crystal	symmetry	method	remark	gap slope with pressure [meV/GPa]
GeCa3Si10O6N12	P1	ML-r²SCAN	-	2
TiH<sub>4</sub>	P-1	ML-r2SCAN+rVV10	-	-59
Ba<sub>2</sub>Mg(BO<sub>3</sub>)<sub>2</sub>	P1	ML-r²SCAN	-	91
LiIO2F2	Cmcm	ML-r²SCAN	-	-30
CsLi2ZrScCl10	P-31c	ML-r2SCAN+rVV10	-	-27
Cs<sub>2</sub>NaRh(CN)<sub>6</sub>	I-4m2	ML-r²SCAN	-	-1
Sr<sub>3</sub>CaIrO<sub>6</sub>	R-3c	ML-r²SCAN	-	-10
Sm<sub>3</sub>FeO<sub>6</sub>	Cmc2<sub>1</sub>	ML-r2SCAN+U	4f levels left out	-7
CaZnTe2	P3121	ML-r²SCAN	-	-47
Ra5B4Te4O7	Imm2	ML-r2SCAN+rVV10	-	-27
NaGe<sub>3</sub>N<sub>4</sub>	Aea2	ML-r2SCAN+rVV10	-	51
RaTlCu<sub>2</sub>AsF<sub>10</sub>	P2<sub>1</sub>/m	ML-r²SCAN	-	-24
ZnSi<sub>3</sub>SO<sub>9</sub>	I4<sub>1</sub>22	ML-r²SCAN	-	30
MnNO<sub>3</sub>	P2<sub>1</sub>	ML-r²SCAN	-	-51
Ra<sub>4</sub>Ho<sub>2</sub>ZrW<sub>2</sub>O<sub>13</sub>	F222	ML-r²SCAN	4f levels left out	-7
RbLiClF	P4/nmm	ML-r2SCAN+rVV10	-	164